Approximate values: calculated results with some random noise added.

Approximate hybrid DFT (HSE06) predicts the binding energy (positive if they attract) (Fermi level at mid-gap) for the Ca_Zr–Hf_Zr center in monoclinic zirconium oxide (P2_1/c) to be 0.41 eV.
Checked the approximate hybrid DFT (HSE06) binding energy (positive if they attract) (Ba_Hf(-2) + Ta_Hf(0) → Ba_Hf–Ta_Hf(-2)) for the Ba_Hf–Ta_Hf center in monoclinic hafnium dioxide (P2_1/c) and got 0.9 eV.
With exchange and correlation described by approximate hybrid DFT (HSE06), the binding energy (positive if they attract) (O_N(+1) + Zn_Al(0) → O_N–Zn_Al(+1)) for the O_N–Zn_Al center in wurtzite aluminum nitride (P6_3mc) is 0.4 eV.
With exchange and correlation described by approximate hybrid DFT (HSE06), the binding energy (positive if they attract) (Sn_Ga(+1) + v_In(0) + h⁺ → Sn_Ga–v_In(+2)) for the Sn_Ga–Va_In center in IGZO (P2/m, an ordered alloy) (remark: Sn_Ga–v_In(+2) can rearrange into a lower defect; the host may rearrange around Sn_Ga–v_In(+2); a lower state of Sn_Ga–v_In(+2) may be missing; Sn_Ga–v_In can rearrange into a lower defect; the host may rearrange around v_In(0)) is about 0.9 eV.
For F on O's site next to a vacancy of O in rhombohedral LaAlO3 (R-3c), the approximate hybrid DFT (HSE06) binding energy (positive if they attract) (Fermi level at the conduction band's bottom) is 0.0 eV.
For the Si_Hf–Ta_Hf center in hafnium dioxide (Pca2_1) (remark: some electrons of Si_Hf–Ta_Hf(-4) may be the host's own; the host may rearrange around Si_Hf–Ta_Hf(-4)), the binding energy (positive if they attract) (Si_Hf(-2) + Ta_Hf(-2) → Si_Hf–Ta_Hf(-4)) expected from approximate DFT (r2SCAN) is -0.30 eV.
Estimated binding energy (positive if they attract) (F_O(+1) + N_O(-1) → F_O–N_O(0)) for the F_O–N_O center in anatase titania (I4_1/amd) (approximate DFT (r2SCAN)): about 0.02 eV.
The binding energy (positive if they attract) (N_O(+2) + N_O(+4) → N_O–N_O(+6)) for the N_O–N_O center in monoclinic zirconium oxide (P2_1/c) (remark: N_O–N_O(+6) may not be converged), according to approximate DFT (r2SCAN), is 1.86 eV.
Going by approximate hybrid DFT (HSE06), the binding energy (positive if they attract) (Ga_Al(-2) + Ti_Al(-1) → Ga_Al–Ti_Al(-3)) for the Ga_Al–Ti_Al center in alpha-aluminium oxide (remark: some electrons of Ga_Al(-2) may be the host's own) should be about -1.0 eV.
Question: For C on O's site next to W on Hf's site in monoclinic HfO2 (P21/c) (remark: C_O–W_Hf can rearrange into a lower defect), what is the binding energy (positive if they attract) (C_O(-2) + W_Hf(0) → C_O–W_Hf(-2)) in approximate DFT (r2SCAN)? Answer: 0.8 eV.
The predicted binding energy (positive if they attract) (Fe_Ga(0) + H_i(+1) → Fe_Ga–H_i(+1)) for the Fe_Ga–H_i center in monoclinic gallia, using approximate PBE0, is about -0.20 eV.
The short answer is that the approximate PBE0 binding energy (positive if they attract) (Y_Zr(-1) + F_i(+1) → Y_Zr–F_i(0)) for the Y_Zr–F_i center in baddeleyite (zirconium oxide) (remark: Y_Zr–F_i(0) can rearrange into a lower defect; the host may rearrange around Y_Zr–F_i(0); Y_Zr–F_i can rearrange into a lower defect; F_i(+1) can rearrange into a lower defect; F_i can rearrange into a lower defect) is about 1.83 eV.
Next is the Mg_Hf–N_O center in ordered Hf0.5Zr0.5O2 (Pc, an ordered alloy), where approximate hybrid DFT (HSE06) puts the binding energy (positive if they attract) (Mg_Hf(-2) + N_O(+1) → Mg_Hf–N_O(-1)) at about 0.81 eV.
Approximate hybrid DFT (HSE06) puts the binding energy (positive if they attract) (Fermi level at the host's own trapped hole's level) for the La_Zr–La_Zr center in ordered Hf0.5Zr0.5O2 (Pc, an ordered alloy) (remark: La_Zr–La_Zr(+1) has rearranged away from the named sites; the host may rearrange around La_Zr–La_Zr(+1); a lower state of La_Zr–La_Zr(+1) may be missing; the host may rearrange around La_Zr(+2)) at 0.76 eV.
For the Li_Mg–N_O center in magnesia (Fm-3m), approximate PBE0 gives the binding energy (positive if they attract) (Li_Mg(-1) + N_O(+1) → Li_Mg–N_O(0)) as 0.88 eV.
If approximate PBE0 is used for the La_Hf–P_Si center in zircon-type hafnium orthosilicate, the resulting binding energy (positive if they attract) (La_Hf(-1) + P_Si(-1) → La_Hf–P_Si(-2)) is about -0.07 eV.
If approximate hybrid DFT (HSE06) is used for the O_N–N_i center in w-aluminum nitride (remark: O_N–N_i(-2) has rearranged away from the named sites), the resulting binding energy (positive if they attract) (Fermi level at the conduction band's bottom) is 3.94 eV.
The approximate PBE0 data give the binding energy (positive if they attract) (C_O(0) + Si_Al(+1) → C_O–Si_Al(+1)) for the C_O–Si_Al center in α-aluminium oxide as about 0.9 eV.
